Task: estimate the ML-r2SCAN+U and HSE06 result for KMn2MoO7 (P-421m).
Answer: electronic permittivity 4.05

Q: What does ML-HSE06 give for CaLa₂MoO₆ (P2₁/c)?
A: The electronic permittivity is 4.48.

Q: What does ML-HSE06, on the structure from r2SCANh give for Ra3Nb5O14N (Pc)?
A: The electronic permittivity in HSE06 is 4.89.

Q: What does ML-r2SCAN give for Mg4Te3Se (P3m1)?
A: The electronic permittivity by r2SCAN is 4.79.

Q: What does ML-r2SCAN and HSE06 give for SrMgZnF₆ (C222₁)?
A: The electronic permittivity is 2.03.

Task: estimate the ML-r2SCAN result for Hg₁₁Al₁₄O₃₂ (C2).
Answer: electronic permittivity 4.01

Task: estimate the ML-r2SCAN and r2SCAN+rVV10 result for ZnGa2Te4 (Amm2).
Answer: electronic permittivity 9.0

Task: estimate the ML-r2SCAN+U and HSE06 result for SrPbF₇ (P2₁).
Answer: electronic permittivity 2.52

Q: What does ML-HSE06, on the structure from r2SCAN+U give for Mn₂CoTeO₆ (P2₁/c)?
A: The electronic permittivity is 4.32.

Task: estimate the ML-r2SCAN result for Fe₂Ti₂SnGeSiO₁₃ (P3).
Answer: electronic permittivity 4.82

Q: What does ML-r2SCAN give for Zn₃Hg₂Ge₈N₁₂ (P-43m)?
A: The electronic permittivity by r2SCAN is 7.32.

Task: estimate the ML-r2SCAN and r2SCAN+rVV10 result for Ba3GeO (Pca21).
Answer: electronic permittivity 13.4

Task: estimate the ML-r2SCAN result for Mg3ZnS4 (I-42m).
Answer: electronic permittivity by r2SCAN 4.14

Q: What does ML-HSE06 give for Cu₂IF·H₂O (P2₁)?
A: The electronic permittivity is 3.80.

Q: What does ML-r2SCAN+U and HSE06 give for Mg₃₀MnFeO₃₂ (Pmmm)?
A: The electronic permittivity is 3.08.

Task: estimate the ML-r2SCAN result for C₇H₇NO₂ (P2₁).
Answer: electronic permittivity by r2SCAN 2.85